Surrogate-model predictions

With ML-predicted r²SCAN, we obtain for manganese diffusing interstitially in 3C-carborundum (q = 0) a migration barrier of 2.42 eV.
Calculations on Ag migration by the interstitial mechanism in ZrO2 in P42/nmc (tetragonal, charge 0) with ML-predicted r²SCAN yield a migration barrier of 1.27 eV.